Estimates, from a fitted model

Columns: ML-estimated high-frequency dielectric constant; ML-estimated atomic volume [Å³/atom]; ML-estimated Debye temperature θ_D [kelvins]; ML-estimated formation enthalpy [eV atom⁻¹]
GdIO = 4.67 24.6 200 -3.0
Sr5Sb2W3O19 = 3.72 13.70 360 -2.6
RbFe(SO4)2 = 2.94 14.19 360 -1.8
V4Sn0.01Ge0.99S8 = 12.1 17.49 380 -1.0
CdGd2O4 = 4.15 15.29 330 -3.1
YbVZnO5 = 3.90 12.56 400 -2.8
Zr2Al3Ag3Hg6S16 = 6.7 22.7 200 -0.76
Ag4S0.15Te0.85O5 = 5.4 13.95 230 -0.63
MgSO3 = 2.71 12.33 520 -2.1
Fm-3m Hf0.9Gd0.1O1.9 = 4.46 11.77 450 -3.9
Ca3Al4As6 = 8.7 23.3 340 -0.9
CsEuGaH6 = 3.97 16.19 210 -0.35
C2S2Se = 4.66 20.5 180 0.29
Sr0.97Ca0.03SeO4 = 2.87 14.46 350 -1.9
Hf0.89Y0.11O1.9 = 4.38 11.66 460 -3.9
Mn2Si3S3 = 10.9 17.25 450 -0.60
SnP2 = 14.3 20.5 310 -0.13
MnNb2Pb3O9 = 6.0 13.66 330 -2.2
ZnH2 = 4.06 11.14 330 0.04
CsBeSb = 7.3 32.4 200 -0.31
SnCl4 = 2.90 31.7 130 -1.1
Mg2Ca2Fe12O22 = 5.3 10.62 570 -2.0
Pbcn Rb3IrC6N6 = 2.55 20.2 180 -0.27
Rb5ErV2WO12 = 3.08 18.01 270 -2.6